{"compound": "Ca2Ag3Ga", "space_group": "Cm", "system": "neutral calcium vacancy, Ca-rich", "method": "ML-DFT-r2SCAN", "defect formation energy without geometry optimisation [eV]": 2.35}
{"compound": "RaP", "space_group": "P-62m", "method": "ML-r2SCAN+rVV10 and r2SCAN", "peak electromechanical coupling k² of the shear thickness mode [%]": 0.6}
{"compound": "LiNiPtSn", "space_group": "F-43m", "method": "ML-DFT-r2SCAN", "ε″ (interband, 0.75 eV)": 12.3}
{"compound": "SrMnMo2O8", "space_group": "R-3", "method": "ML-r2SCAN+U shifted to the HSE06 gap", "estimated absorption edge offset above E_g [eV]": 0.054}
{"compound": "Th5Pd3Rh3", "space_group": "Fm-3m", "method": "ML-DFT-r2SCAN", "ε′(633 nm)": -3.3}
{"compound": "SrCu3Ag2", "space_group": "P6/mmm", "method": "ML-DFT-r2SCAN", "ρ × λ (best axis) [×10⁻¹⁶ Ω m²]": 8.6}
{"compound": "Cs2Ca9La6P6O34", "space_group": "R-3m", "method": "ML-r2SCAN shifted to the HSE06 gap", "589 nm birefringence": 0.0118}
{"compound": "Ge7H7S2NdO8", "space_group": "P-1", "method": "ML-r2SCAN+rVV10", "remark": "4f levels left out", "rate of change of the band gap with pressure [meV/GPa]": -73}
{"compound": "SrCa3Ge2", "space_group": "Pmc21", "system": "boron-for-germanium substitution, in the growth that favours it most", "method": "ML-r2SCAN with HSE06 band edges", "remark": "further charges may be stable", "E_f(q = -1, E_F = E_VBM) [eV]": 2.39}
{"compound": "ScCo2Si2", "space_group": "Pbcm", "method": "ML-DFT-r2SCAN", "Young modulus [GPa]": 283}
{"compound": "NH4GeCl3", "space_group": "R3", "method": "ML-r2SCAN shifted to the HSE06 gap + SOC", "c-axis refractive index at 589 nm": 1.96}
{"compound": "K2TlCu2Cl7", "space_group": "P1", "method": "ML-r2SCAN+rVV10", "estimated band gap with SOC [eV]": 0.41}